Compound & Functional & Interface energy [J/m2] \\
\hline
Ti$_2$Cu$_3$/InAs(100) interface & ML-r2SCAN meta-GGA & -0.23 \\
Yb/AlN(10$\bar{1}$0) interface & ML-r2SCAN meta-GGA & 1.29 \\
Ta$_3$Sn/CdS(10$\bar{1}$0) interface & ML-r2SCAN meta-GGA & 0.51 \\
TiPt8 on β-Ga2O3(100) & ML-r2SCAN meta-GGA & 1.32 \\